Surrogate-model predictions

Task: estimate the surrogate HSE06 result for C on Zr's site next to Na on Hf's site in HfZrO4 [Pc] (an ordered alloy).
Answer: neutral binding energy 1.75 eV

Task: estimate the ML-estimated HSE06 result for one Y atom in place of a host Zn atom paired with the As-on-Se substitution at nearest-neighbour distance in zinc-blende ZnSe [F-43m].
Answer: binding energy when E_F lies at the conduction band's bottom 0.6 eV

Task: estimate the ML-estimated HSE06 hybrid DFT result for Pt on Si's site next to interstitial vanadium (V, which isn't a vacancy) in diamond cubic Si [Fd-3m] (remark: shallow levels aren't counted).
Answer: (2+/1+) defect level below the bottom of the conduction band 1.1 eV

Q: What does ML-HSE06 give for As occupying one Hf site with the As-on-O substitution as its nearest neighbour in monoclinic HfO2 (remark: shallow levels aren't counted)?
A: The transition level below conduction band (0/-2) is 1.87 eV.

Task: estimate the ML-predicted HSE06 result for S in place of one Si atom paired with a Sc_Si substitution in 4H-SiC (remark: shallow levels aren't counted).
Answer: 0/-1 charge-state transition energy above the VBM 2.7 eV

Q: What does ML-predicted HSE06 give for a nearest-neighbor pair of Ta at an Al site and Fe at an Al site in corundum (Al2O3) (remark: shallow levels aren't counted)?
A: The -2/-3 ionization level above the VBM is 7.78 eV.

Q: What does estimated HSE06 give for a nearest-neighbor pair of P in place of one Ga atom and Fe at a Ga site in wurtzite GaN?
A: The binding energy (positive if they attract) (Fermi level at the conduction band's bottom) is 0.81 eV.

Task: estimate the ML-estimated HSE06 result for a complex of the H_i defect and Cd at a site normally held by Si at nearest-neighbour separation in quartz (SiO2) [P3221] (remark: shallow levels aren't counted).
Answer: location of ε(0/-1) above the valence band edge 1.7 eV

Task: estimate the estimated HSE06 result for Ti substituting for La as a nearest neighbour of a single La atom replacing Al in rhombohedral LaAlO3.
Answer: binding energy (positive if they attract) (between neutral defects) 0.66 eV

Q: What does ML-predicted r2SCAN give for mobile interstitial Mo carrying total charge +2 in AlAs (zinc-blende)?
A: The migration barrier is 1.37 eV.

Q: What does ML-estimated HSE06 give for substitutional Ni on the Ge site as a nearest neighbour of B at a site normally held by Ge in alpha-Ge (remark: shallow levels aren't counted)?
A: The ε(-1/-3) referenced to the valence band edge is 0.69 eV.

Q: What does ML-HSE06 give for an interstitial F atom paired with O substituting for C at nearest-neighbour distance in diamond (C) (remark: shallow levels aren't counted)?
A: The position of the +1/0 level above the VBM is 1.85 eV.

Task: estimate the surrogate HSE06 result for a vacancy left by a missing O atom and Ta occupying one Zn site on neighbouring sites in wurtzite ZnO (remark: shallow levels aren't counted).
Answer: ε(+3/+2) referenced to the valence band edge 1.66 eV

Q: What does ML-estimated HSE06 give for the 1NN complex of a single Mn interstitial with the N interstitial in Si2N2O [Cmc21] (remark: shallow levels aren't counted)?
A: The thermodynamic charge transition level (-2/-3) from the valence band is 6.34 eV.

Q: What does ML-HSE06 give for an extra H atom between lattice sites adjacent to Li substituting for Ge in rutile GeO2?
A: The binding energy (positive if they attract) (Li_Ge(+1) + H_i(+1) → Li_Ge–H_i(+2)) is 0.65 eV.

Q: What does estimated r2SCAN give for selenium migration by the interstitial mechanism in In2O3 [Ia-3] (bixbyite, charge +4)?
A: The migration barrier is 1.71 eV.